Ca3Pt4Al7 [Immm] was studied in ML-r²SCAN, where its reflectance (550 nm) equals 60.8 %.
Within ML-r²SCAN, Ga5O3N3 [Pmm2] is found to have an estimated least direct gap slope with log volume of -4.70 eV.
Cr2SnZrO7 [C2] was studied in ML-r²SCAN, where its elastic constant (C13) equals 146 GPa.
Within ML-r²SCAN, NbV2AsP2O15 [P2/m] is found to have a refractive index of 2.03.